GdZr2Te6S3 (Cmcm)
functional: ML-r2SCAN+rVV10
predicted band gap: 0.00 eV

BeSb2 (Imm2, #44)
functional: ML-r2SCAN+rVV10
mean lattice thermal conductivity with one isotope of each element at 300 K by the Boltzmann equation in r2SCAN: 26.2 W/(m K)